At the ML-r²SCAN level, paired Au-on-Sn and Sn-on-Au antisites in Sn3Au8Sr3 in C222 (charge: 0) shows a close anti-site pair energy of 0.2 eV.
According to ML-HSE06, a N self-interstitial in rhombohedral barium cyanamide (remark: further charges may be stable) has a charge-state transition level (+1/0) referenced to the VBM of 1.0 eV.
According to ML-r2SCAN+rVV10 with HSE06 band edges, monolayer SnS on Ga(010) (remark: this method failed a lab check) has a Schottky barrier to the conduction band of 0.9 eV.
According to ML-HSE06, a GaScBa3S6(031) slab in Imm2 (from the bulk band edges) has an ionization energy of 5.5 eV.
At the ML-r2SCAN with HSE06 band edges level, VPt/Si (111), with segregated Ge (remark: this method failed a lab check) shows a Schottky barrier to the conduction band of 0.6 eV.
At the ML-HSE06 + spin-orbit coupling level, the interface of AlAs0.9375P0.0625 with ZnSe (substrate: Zn0.25Mg0.75S(001)) (remark: this method failed a lab check) shows a valence band offset (AlAs0.9375P0.0625 relative to ZnSe) of 0.5 eV.
At the ML-r2SCAN+rVV10 with HSE06 band edges level, X1 oxyorthosilicate-structured La2SiO5 (−101) with a Cu (111) overlayer shows a Schottky barrier to the conduction band of 2.8 eV.
According to ML-HSE06 + spin-orbit coupling, the interface of Ge with Si0.125Ge0.875 (substrate: Al0.5Ga0.5P(001)) (remark: this method failed a lab check) has a conduction band offset (Si0.125Ge0.875 relative to Ge) of -0.1 eV.
At the ML-DD-RSH-CAM level, Mg on the Li site in Li8N2Se in I41md (remark: further charges may be stable) shows a charge-state transition level (+1/0) referenced to the VBM of 3.4 eV.
According to ML-r2SCAN and r2SCAN+rVV10, MgAg2GeTe2Se2 in C2 has an ε_s of 11.
At the ML-r²SCAN level, RhGa6Ti in R-3 shows an estimated electronic band gap of 0.0 eV.
At the ML-r²SCAN level, a Mo2NiCrTa8(103) slab in P4/mmm shows a work function Φ of 4.5 eV.
According to ML-r2SCAN, quasi-harmonic to first order, Ni3ZnAlSi5 in Immm has a r2SCAN-calculated average linear thermal expansivity at T = 300 K of 11 ×10⁻⁶ K⁻¹.
At the ML-r2SCAN with hybrid band edges level, Si covered by a-Lu0.5Hf0.5O1.27N0.32 (remark: a learned potential made the glass; this method failed a lab check) shows an electron barrier height of 1.4 eV.
According to ML-r²SCAN, the (100) face of Cu (copper) has a r2SCAN-calculated fluorine adsorption energy ΔE_F of -0.6 eV.
At the ML-r²SCAN level, SrZnC2N4 in Pbca shows an ion-clamped dielectric constant of 3.4.